Machine-learning estimates, not calculations

[ML-estimated r2SCAN+rVV10] TaC(100) (Fm-3m) on top of Li(100) (Im-3m): work of separation W_sep = 1.62 J/m^2
[ML-estimated r2SCAN+rVV10] MgO(100) (Fm-3m) on top of TeO3(11-20) (R-3c): work of separation W_sep = 1.16 J/m^2
[ML-estimated r2SCAN+rVV10] TiTe2(0001) (P-3m1) on top of YCu5(0001) (P6/mmm): work of separation W_sep = 1.48 J/m^2
[ML-estimated r2SCAN+rVV10] Cu2GeTe3(010) (Imm2) on top of BaF2(111) (Fm-3m) (remark: this method failed a lab check: work of separation): work of separation W_sep = 0.25 J/m^2
[ML-estimated r2SCAN+rVV10] NbB(010) (Cmcm) on top of CoGa(110) (Pm-3m): work of separation W_sep = 4.12 J/m^2
[ML-estimated r2SCAN+rVV10] SrMg2Sb2(0001) (P-3m1) on top of MnTe(0001) (P6_3/mmc): work of separation W_sep = 0.48 J/m^2
[ML-estimated r2SCAN+rVV10] RbHoS2(10-14) (R-3m) on top of RuAl2(001) (Fddd): work of separation W_sep = 1.01 J/m^2
[ML-estimated r2SCAN+rVV10] NiS(02-21) (R3m) on top of PrSF(001) (P4/nmm) (remark: this method failed a lab check: work of separation): work of separation W_sep = 0.77 J/m^2
[ML-estimated r2SCAN+rVV10] MgAl2O4(100) (Fd-3m) on top of Rb2O(111) (Fm-3m): work of separation W_sep = 0.86 J/m^2
[ML-estimated r2SCAN+rVV10] Co2B(101) (I4/mcm) on top of V3Si(111) (Pm-3n): work of separation W_sep = 4.8 J/m^2
[ML-estimated r2SCAN+rVV10] LiCl(100) (Fm-3m) on top of Bi2O2Te(112) (I4/mmm): work of separation W_sep = 0.33 J/m^2
[ML-estimated r2SCAN+rVV10] B6O(0001) (R-3m) on top of BaAl2O4(0001) (P6_322): work of separation W_sep = 2.45 J/m^2
[ML-estimated r2SCAN+rVV10] SrRuO3(100) (Pnma) on top of Co2FeSi(110) (Fm-3m): work of separation W_sep = 3.45 J/m^2
[ML-estimated r2SCAN+rVV10] Bi2Ir2O7(110) (Fd-3m) on top of Nb3Te4(10-10) (P6_3/m): work of separation W_sep = 1.93 J/m^2
[ML-estimated r2SCAN+rVV10] Ni(111) (Fm-3m) on top of VTc(110) (Pm-3m): work of separation W_sep = 5.36 J/m^2
[ML-estimated r2SCAN+rVV10] Immm Nb3B4(001) on R-3m TlSbTe2(0001) (remark: this method failed a lab check: work of separation): work of separation W_sep = 1.02 J/m^2
[ML-estimated r2SCAN+rVV10] VNi3(101) (I4/mmm) on top of SrCl2(111) (Fm-3m) (remark: this method failed a lab check: work of separation): work of separation W_sep = 0.78 J/m^2
[ML-estimated r2SCAN+rVV10] Ti2O(01-11) (P-3m1) on top of BaNiO3(10-10) (P6_3/mmc) (remark: this method failed a lab check: work of separation): work of separation W_sep = 3.59 J/m^2
[ML-estimated r2SCAN+rVV10] Ni(100) (Fm-3m) on top of W(110) (Im-3m): work of separation W_sep = 5.34 J/m^2
[ML-estimated r2SCAN+rVV10] CaNb2O4(100) (Pbcm) on top of PbZrO3(001) (Pbam): work of separation W_sep = 1.34 J/m^2
[ML-estimated r2SCAN+rVV10] TmIn3(100) (Pm-3m) on top of MgB4(101) (Pnma) (remark: this method failed a lab check: work of separation): work of separation W_sep = 2.33 J/m^2
[ML-estimated r2SCAN+rVV10] I-4 ZnGa2Te4(100) on Fm-3m MgO(100): work of separation W_sep = 0.23 J/m^2
[ML-estimated r2SCAN+rVV10] LiI(100) (Fm-3m) on top of CdS(10-10) (P6_3mc): work of separation W_sep = 0.4 J/m^2
[ML-estimated r2SCAN+rVV10] P-6m2 NbN(10-11) on R-3m BaTiF6(01-12) (remark: this method failed a lab check: work of separation): work of separation W_sep = 1.57 J/m^2
[ML-estimated r2SCAN+rVV10] SrO2(001) (I4/mmm) on top of Hf2N2S(01-11) (P-3m1): work of separation W_sep = 0.92 J/m^2
[ML-estimated r2SCAN+rVV10] P63/mmc Ti3Al(0001) on P-6m2 TaN(11-20): work of separation W_sep = 4.74 J/m^2
[ML-estimated r2SCAN+rVV10] CaUO4(01-12) (R-3m) on top of K2MgH4(001) (I4/mmm): work of separation W_sep = 0.44 J/m^2
[ML-estimated r2SCAN+rVV10] Ir4Si5(001) (P2_1/m) on top of WTe2(001) (Pmn2_1): work of separation W_sep = 1.05 J/m^2
[ML-estimated r2SCAN+rVV10] Fd-3m LaMg2(100) on I4/m Ba2CaWO6(110) (remark: this method failed a lab check: work of separation): work of separation W_sep = 1.97 J/m^2
[ML-estimated r2SCAN+rVV10] TbHg(100) (Pm-3m) on top of CuGaO2(01-12) (R-3m) (remark: this method failed a lab check: work of separation): work of separation W_sep = 2.52 J/m^2
[ML-estimated r2SCAN+rVV10] Re(0001) on IrO2(101) (rutile structure) (remark: this method has passed no lab check, and failed one on pairs that react): work of separation W_sep = 3.98 J/m^2
[ML-estimated r2SCAN+rVV10] LaOF(100) (P4/nmm) on top of Ge3N4(10-10) (P31c): work of separation W_sep = 1.99 J/m^2